{"compound": "C8H14N2O9Sr", "space_group": "C2/c", "method": "ML-r2SCAN+rVV10", "E_form [eV atom⁻¹]": -0.87}